Approximate values from a learned model for real and hypothetical materials:

Calculations on Al0.9375Ga0.0625P/In0.4375Al0.5625As on GaP(001) with ML-HSE06 + SOC (remark: this method failed a lab check) yield a valence band discontinuity ΔE_v (positive if higher in Al0.9375Ga0.0625P) of -1.08 eV.
With ML-HSE06 + SOC, we obtain for the Ga0.25In0.75As/Al0.75In0.25Sb heterojunction, pseudomorphic on InP(001) (remark: this method failed a lab check) a valence band discontinuity ΔE_v (positive if higher in In0.75Ga0.25As) of -0.58 eV.
With ML-HSE06 + SOC, we obtain for GaAs0.8125Sb0.1875/InP on GaAs0.75P0.25(001) (remark: this method failed a lab check) a valence band discontinuity ΔE_v (positive if higher in GaAs0.8125Sb0.1875) of 0.60 eV.
With ML-HSE06 + SOC, we obtain for the Ga0.75In0.25P/MgS heterojunction, pseudomorphic on Cd0.4375Mg0.5625S0.9375Se0.0625(110) (remark: this method failed a lab check) a valence band discontinuity ΔE_v (positive if higher in In0.25Ga0.75P) of 2.11 eV.
Calculations on the Ga0.5625Al0.4375As/In0.5Ga0.5As0.6875P0.3125 heterojunction, pseudomorphic on InP(001) with ML-HSE06 + SOC (remark: this method failed a lab check) yield a valence band discontinuity ΔE_v (positive if higher in Al0.4375Ga0.5625As) of 0.01 eV.
With ML-HSE06 + SOC, we obtain for the In0.4375Al0.1875Ga0.375P/GaSb0.25As0.75 heterojunction, pseudomorphic on GaAs(110) (remark: this method failed a lab check) a valence band discontinuity ΔE_v (positive if higher in In0.4375Al0.1875Ga0.375P) of -0.98 eV.
With ML-HSE06 + SOC, we obtain for the In0.1875Al0.8125As0.5625Sb0.4375/InP heterojunction, pseudomorphic on AlAs0.375Sb0.625(001) (remark: this method failed a lab check) a valence band discontinuity ΔE_v (positive if higher in In0.1875Al0.8125As0.5625Sb0.4375) of 0.37 eV.
Calculations on the Ga0.875In0.125N/Zn0.625Mg0.375O heterojunction, pseudomorphic on Al0.5Ga0.5N(10−10) with ML-HSE06 + SOC (remark: this method failed a lab check) yield a valence band discontinuity ΔE_v (positive if higher in In0.125Ga0.875N) of 0.47 eV.
With ML-HSE06 + SOC, we obtain for the In0.5625Ga0.4375As0.0625P0.9375/InP heterojunction, pseudomorphic on In0.5625Al0.4375As0.3125P0.6875(001) (remark: this method failed a lab check) a valence band discontinuity ΔE_v (positive if higher in In0.5625Ga0.4375As0.0625P0.9375) of 0.00 eV.
With ML-HSE06 + SOC, we obtain for GaP0.5Sb0.5/AlAs on Si0.90625Sn0.09375(001) (remark: this method failed a lab check) a valence band discontinuity ΔE_v (positive if higher in GaP0.5Sb0.5) of 1.02 eV.
Calculations on the InAs/Al0.375Ga0.625As0.75Sb0.25 heterojunction, pseudomorphic on InP(001) with ML-HSE06 + SOC (remark: this method failed a lab check) yield a valence band discontinuity ΔE_v (positive if higher in InAs) of 0.01 eV.
Calculations on the CdS/In0.1875Al0.625Ga0.1875As heterojunction, pseudomorphic on GaAs(110) with ML-HSE06 + SOC (remark: this method failed a lab check) yield a valence band discontinuity ΔE_v (positive if higher in CdS) of -1.15 eV.
Calculations on the Ga0.6875Al0.3125As/ZnTe0.3125Se0.6875 heterojunction, pseudomorphic on GaSb(001) with ML-HSE06 + SOC (remark: this method failed a lab check) yield a valence band discontinuity ΔE_v (positive if higher in Al0.3125Ga0.6875As) of 0.43 eV.
Calculations on the Ga0.8125Al0.1875P/Al0.375Ga0.625As0.625P0.375 heterojunction, pseudomorphic on AlAs0.8125P0.1875(001) with ML-HSE06 + SOC (remark: this method failed a lab check) yield a valence band discontinuity ΔE_v (positive if higher in Al0.1875Ga0.8125P) of -0.07 eV.
Calculations on the GaSb/Al0.4375In0.5625As heterojunction, pseudomorphic on In0.3125Ga0.6875Sb(001) with ML-HSE06 + SOC (remark: this method failed a lab check) yield a valence band discontinuity ΔE_v (positive if higher in GaSb) of 0.59 eV.
Calculations on the Ge0.3125Si0.6875/Ge0.75Si0.25 heterojunction, pseudomorphic on Ge(110) with ML-HSE06 + SOC (remark: this method failed a lab check) yield a valence band discontinuity ΔE_v (positive if higher in Si0.6875Ge0.3125) of -0.24 eV.
With ML-HSE06 + SOC, we obtain for the Ga0.125Al0.875As/In0.625Al0.375As0.5625P0.4375 heterojunction, pseudomorphic on InP(110) (remark: this method failed a lab check) a valence band discontinuity ΔE_v (positive if higher in Al0.875Ga0.125As) of 0.03 eV.
With ML-HSE06 + SOC, we obtain for In0.875Ga0.125As/In0.5Al0.5As0.9375Sb0.0625 on InP(001) (remark: this method failed a lab check) a valence band discontinuity ΔE_v (positive if higher in In0.875Ga0.125As) of 0.27 eV.
With ML-HSE06 + SOC, we obtain for the Ge/Si0.15625Ge0.8125Sn0.03125 heterojunction, pseudomorphic on Si0.5Ge0.5(001) (remark: this method failed a lab check) a valence band discontinuity ΔE_v (positive if higher in Ge) of 0.09 eV.
Calculations on the InP/In0.9375Ga0.0625As0.1875P0.8125 heterojunction, pseudomorphic on InP(001) with ML-HSE06 + SOC (remark: this method failed a lab check) yield a valence band discontinuity ΔE_v (positive if higher in InP) of -0.12 eV.
Calculations on the AlSb/Al0.1875In0.8125As heterojunction, pseudomorphic on InAs(110) with ML-HSE06 + SOC (remark: this method failed a lab check) yield a valence band discontinuity ΔE_v (positive if higher in AlSb) of 0.34 eV.
Calculations on the Ge0.46875Si0.53125/GaAs heterojunction, pseudomorphic on GaAs(001) with ML-HSE06 + SOC (remark: this method failed a lab check) yield a valence band discontinuity ΔE_v (positive if higher in Si0.53125Ge0.46875) of 0.19 eV.
With ML-HSE06 + SOC, we obtain for the Ge0.84375Si0.15625/Sn0.125Si0.875 heterojunction, pseudomorphic on Si0.59Ge0.41(001) (remark: this method failed a lab check) a valence band discontinuity ΔE_v (positive if higher in Si0.15625Ge0.84375) of 0.39 eV.
With ML-HSE06 + SOC, we obtain for the In0.625Al0.375As0.5Sb0.5/In0.8125Al0.1875As0.6875Sb0.3125 heterojunction, pseudomorphic on GaSb(001) (remark: this method failed a lab check) a valence band discontinuity ΔE_v (positive if higher in In0.625Al0.375As0.5Sb0.5) of 0.01 eV.
Calculations on the Al0.375Ga0.625P0.6875Sb0.3125/Ge heterojunction, pseudomorphic on Si(001) with ML-HSE06 + SOC (remark: this method failed a lab check) yield a valence band discontinuity ΔE_v (positive if higher in Al0.375Ga0.625P0.6875Sb0.3125) of -0.55 eV.
Calculations on the In0.3125Al0.0625Ga0.625As0.8125Sb0.1875/In0.4375Al0.375Ga0.1875As heterojunction, pseudomorphic on InP(001) with ML-HSE06 + SOC (remark: this method failed a lab check) yield a valence band discontinuity ΔE_v (positive if higher in In0.3125Al0.0625Ga0.625As0.8125Sb0.1875) of 0.37 eV.
Calculations on the Cd0.875Hg0.125Se/Mg0.375Zn0.625Se heterojunction, pseudomorphic on InP(110) with ML-HSE06 + SOC (remark: this method failed a lab check) yield a valence band discontinuity ΔE_v (positive if higher in Hg0.125Cd0.875Se) of 0.51 eV.
Calculations on the ZnTe/GaSb0.8125As0.1875 heterojunction, pseudomorphic on GaSb(001) with ML-HSE06 + SOC (remark: this method failed a lab check) yield a valence band discontinuity ΔE_v (positive if higher in ZnTe) of -0.69 eV.
Calculations on the Ga0.25Al0.75N/In0.125Al0.5Ga0.375N heterojunction, pseudomorphic on AlN(10−10) with ML-HSE06 + SOC (remark: this method failed a lab check) yield a valence band discontinuity ΔE_v (positive if higher in Al0.75Ga0.25N) of -0.50 eV.
With ML-HSE06 + SOC, we obtain for the Ga0.625Al0.375As/In0.3125Al0.6875As0.125P0.875 heterojunction, pseudomorphic on AlAs0.6875P0.3125(001) (remark: this method failed a lab check) a valence band discontinuity ΔE_v (positive if higher in Al0.375Ga0.625As) of 0.60 eV.
With ML-HSE06 + SOC, we obtain for In0.375Ga0.625As/Hg0.3125Zn0.0625Cd0.625S on InP(001) (remark: this method failed a lab check) a valence band discontinuity ΔE_v (positive if higher in In0.375Ga0.625As) of 1.06 eV.
With ML-HSE06 + SOC, we obtain for the In0.875Ga0.125As0.625P0.375/In0.25Al0.25Ga0.5P0.5625Sb0.4375 heterojunction, pseudomorphic on InP(001) (remark: this method failed a lab check) a valence band discontinuity ΔE_v (positive if higher in In0.875Ga0.125As0.625P0.375) of -0.20 eV.